# ML estimates for possibly hypothetical materials

Crystal  Symmetry  Theory  Hole mass [m_e]
CsCu2MoCl8  P-1  ML-r²SCAN+U+rVV10  7.0
C18H15I3O4  No. 100  ML-r²SCAN+rVV10  5.4
Al2O10Se2W  No. 62  ML-r²SCAN  4.9
CaGa2Te4  I422  ML-r²SCAN+rVV10  0.50
Cl6K2LiRh  No. 164  ML-r²SCAN+rVV10  3.9
BeCl16La2Na2Zn3  No. 14  ML-r²SCAN+rVV10  9.0
K2IrCl5·H2O  No. 62  ML-r²SCAN  6.3
Ge14H10N2OS  Pc  ML-r²SCAN+rVV10  0.79
Br6CaRbSb  No. 149  ML-r²SCAN+rVV10  10.3
CaSi4Sr  No. 62  ML-r²SCAN  0.47
FO3SV  No. 11  ML-r²SCAN  5.0
Rb2Se4SnZn  No. 121  ML-r²SCAN  1.25